ordered Na$_{2.75}$K$_{0.25}$AlF$_6$ [R3, No. 146] / ML-r2SCAN / static dielectric constant: 6.7
Cd$_2$Si$_2$AsN$_3$ [C2, No. 5], substitutional Li on the Cd site / ML-r2SCAN with HSE06 band edges (remark: further charges may be stable) / transition level above valence band (0/-1): 0.41 eV
Cd3Ga2S6 [Fdd2], Si on Ga's site / an ML model of the study of a defect (r2SCAN+rVV10, against HSE06's band edges, with one trapped carrier's self-interaction removed) (remark: further charges may be stable) / defect's formation energy in mid-gap, under the growth that favours it: -0.14 eV
C$_6$H$_{12}$CuN$_6$O$_{10}$ [P-1, No. 2] / ML-r2SCAN+rVV10 / electron effective mass: 28 m_e
Zr24Se7O [Pnma], (201) surface / ML-r2SCAN / work function: 3.47 eV
amorphous Ge32S34Si34 / ML-r2SCAN+D3 (remark: a learned potential made the glass) / predicted gap without tail states: 1.58 eV
In$_{0.3125}$Al$_{0.3125}$Ga$_{0.375}$As$_{0.4375}$Sb$_{0.5625}$/InAs heterostructure on a (001) GaSb substrate / ML-HSE06 + SOC (remark: this method failed a lab check) / electron barrier from the first layer into the second: -0.74 eV
Sc$_7$LaSb$_8$ [F-43m, No. 216] / ML-r2SCAN / hole mass: 0.51 m_e
Cu$_2$O(111) with a BaS$_3$(001) overlayer / ML-r2SCAN+rVV10 with HSE06 band edges / valence offset (film less substrate): -0.79 eV
rutile-structured MgF$_2$(101)/Ga(010) interface / ML-r2SCAN+rVV10 (remark: this method failed a lab check) / work of separation: 0.37 J/m²
In$_x$Ga$_{1-x}$P (x = 0.4375)/Al$_{0.375}$Ga$_{0.625}$As$_{0.0625}$P$_{0.9375}$ heterostructure on a (110) In$_{0.0625}$Al$_{0.9375}$P substrate / ML-HSE06 + SOC (remark: this method failed a lab check) / hole barrier from the first layer into the second: 0.35 eV
a-HfZrTaO$_x$ (Hf:Zr:Ta = 54:27:19) / ML-r2SCAN (remark: a learned potential made the glass) / static dielectric constant: 20.5
NdNiGe$_3$Mo$_2$ [Pbcn, No. 60] / ML-PBEsol / bulk modulus: 161 GPa
Ti$_2$AgPdRhAu [Cmcm, No. 63] / ML-r2SCAN / formation energy: -0.48 eV/atom
TaPtAl [P321, No. 150] / ML-r2SCAN / electronic permittivity: 25.4
Hf on AlN(000-1) / ML-r2SCAN / interface energy: 0.27 J/m²
Ti$_2$MoPd [P4/mmm, No. 123] / ML-r2SCAN / predicted band gap: 0.00 eV
LiAc2SbO6 [P21/c], neutral O vacancy, O-rich / ML-r2SCAN / formation energy: 4.43 eV
In0.875Ga0.125As0.4375P0.5625/GaAs0.6875P0.3125 on GaAs(001) / ML-HSE06 + SOC (remark: this method failed a lab check) / hole barrier from the first layer into the second: 0.07 eV
TiAl2 [I41/amd], (001) surface / ML-r2SCAN / surface energy: 1.73 J/m2
Sn$_2$Zn [Pnma, No. 62], (010) face / ML-r2SCAN+rVV10 / work function: 4.30 eV
CuZr$_5$P$_8$ [F-43m, No. 216], (110) face / ML-r2SCAN / surface energy: 1.01 J/m2
AlN(11-20) with an YB$_4$(100) overlayer / ML-r2SCAN+rVV10 with HSE06 band edges (remark: this method failed a lab check) / electron barrier: 2.50 eV
C6H12O12·2H2O [P-1] / ML-r2SCAN+rVV10 / electron effective mass: 6.3 m_e
Zr$_9$S$_2$(101)/ZnO(10-10) interface / ML-r2SCAN+rVV10 (remark: this method failed a lab check) / work of separation: 3.12 J/m²
a-BSiLaO$_x$ (B:Si:La = 65:25:10) / ML-r2SCAN+rVV10 (remark: a learned potential made the glass) / formation energy: -2.78 eV/atom
Hf3Au on amorphous SiO2 / ML-r2SCAN (remark: a learned potential made the glass; this method failed a lab check) / effective work function: 3.84 eV
Pd (palladium), dilute Ta impurity / ML-r2SCAN / heat of solution from its element: -2.93 eV
a-Ge–Si–Se (29 at.% Ge, 6 at.% Si and 65 at.% Se) / ML-HSE06 (remark: a learned potential made the glass) / predicted gap without tail states: 2.23 eV
TiNb$_2$V$_2$CO$_{14}$ [P2, No. 3] / ML-HSE06 / electronic permittivity: 4.57
CuMg$_2$GaTe$_4$ [I-4, No. 82] / ML-r2SCAN / electronic permittivity by r2SCAN: 7.49
AuAl$_2$(111)/ML α-In$_2$Se$_3$ (octahedral In down) junction / ML-r2SCAN+rVV10 / unrelaxed work of separation: 1.39 J/m²